These notes report only estimates from a machine-learned model of what the named methods would give, not calculations or measurements. Some random noise has been added.

The complex binding energy (positive means attraction) for neutral pair from neutral constituents that ML-estimated HSE06 hybrid DFT assigns to a complex of H on the S site and a Hf interstitial defect (H_S–Hfᵢ) in molybdenite (MoS₂) (P6₃/mmc, No. 194) is 1.32 eV.
With ML-estimated HSE06 hybrid DFT, the association energy (neutral pair from neutral constituents, energy released on pairing) for interstitial F paired with interstitial Ru (F_i–Ru_i) in C (Fd-3m) is 4.36 eV.
Result for an overlayer of W(110) on Al₂SiO₅(001) (andalusite type) with 9.8e14 S atoms per square centimetre at the buried interface (remark: not checked against measurements), ML-estimated r2SCAN meta-GGA level, work of separation: about 0.3 J m-2.
Using ML-estimated HSE06 hybrid DFT, we find that the complex binding energy for neutral defects (positive if bound) for a cadmium–tellurium divacancy in cadmium telluride is 2.6 eV.
The ML-estimated HSE06 hybrid DFT data give the E_b for neutral pair from neutral constituents (isolated defects minus complex) for the V_O-Pd_Sc complex in cubic Sc₂O₃ as about 1.8 eV.
Next is the Ti_i defect trapped by the vacancy-centred B4V cluster in α-germanium, where ML-estimated HSE06 hybrid DFT puts the neutral-interstitial binding energy at 4.1 eV.
For reference, the ML-estimated r2SCAN meta-GGA segregation energy (dopant energy at the best interface site minus that inside the semiconductor) for a single Ge atom replacing Si at the Rh₃Se₈/Si(001) interface (remark: an idealized interface) is 0.3 eV.
Note that the ML-estimated HSE06 hybrid DFT binding energy of the complex (neutral pair from neutral constituents, > 0 is attractive) for Ru on Ti's site next to interstitial Nb in anatase TiO2 (I41/amd) is 4.2 eV.
The segregation energy (best interface site versus semiconductor bulk, negative values favour pile-up) that ML-estimated r2SCAN meta-GGA assigns to a single Ni interstitial at the junction of ErSi (CrB type) and Ge(001) (remark: an idealized interface) is about -1.07 eV.
